Wherever a method is named below, the value is a machine-learned estimate of what it would give, not a calculation or measurement. Some random noise has been added.

ML-predicted r²SCAN+rVV10 interfacial work of separation (both surfaces relaxed, impurity retained by the one that binds it more strongly) for tetragonal zirconia-structured ZrO₂(001) coated with In(101), with O at a coverage of 3/4 ML at the boundary (remark: this method failed a lab check: a work of adhesion's change between two substrates): 1.0 J/m^2.
The short answer is that the ML-predicted HSE06 hybrid DFT interstitial-to-cluster binding energy for the complex formed when a single Zr interstitial joins the S3V cluster in diamond cubic silicon (Fd-3m, cubic) (remark: all defects neutral) is 2.7 eV.
ML-predicted HSE06 hybrid DFT binding energy E_b (neutral pair from neutral constituents, isolated defects minus complex) for Li on Ge's site next to interstitial Ta in zinc-blende SiGe (F-43m, an ordered alloy): about 2.81 eV.
In this work, the pair binding energy (neutral pair from neutral constituents, > 0 is attractive) for Cd on Si's site next to interstitial Pt in diamond cubic Si (Fd-3m) at the ML-predicted HSE06 hybrid DFT level is 1.72 eV.
The ML-predicted HSE06 hybrid DFT data give the pairing energy (neutral pair from neutral constituents, energy cost of separating the pair) for Mn on Si's site next to interstitial N in diamond cubic Si (Fd-3m) as 1.80 eV.
